These calculated values have been blurred a little, so none is exact

Task: estimate the approximate HSE06 result for a nearest-neighbor pair of interstitial hydrogen and fluorine replacing an oxygen atom in o-HfO2 [Pca21].
Answer: pair binding energy (F_O(+1) + H_i(-1) → F_O–H_i(0)) 0.2 eV

Task: estimate the approximate HSE06 result for substitutional Hf on the Al sublattice paired with substitutional Hf on the Al sublattice in theta-Al2O3.
Answer: neutral binding energy 1.4 eV

Task: estimate the approximate HSE06 result for the S_O-Sn_Si pair in α-quartz SiO2 [P3221].
Answer: defect-pair binding energy for S_O(0) + Sn_Si(0) → S_O–Sn_Si(0) 1.11 eV

Task: estimate the approximate HSE06 result for scandium substituting for gallium paired with a hydrogen interstitial in wurtzite GaN.
Answer: complex binding energy, Sc_Ga(0) + H_i(+1) → Sc_Ga–H_i(+1) 0.8 eV

Q: What does approximate HSE06 give for an extra H atom between lattice sites in the first coordination shell of the Cl-on-C substitution in 4H-SiC?
A: The binding energy (positive if they attract) (Cl_C(+1) + H_i(-1) → Cl_C–H_i(0)) is 1.45 eV.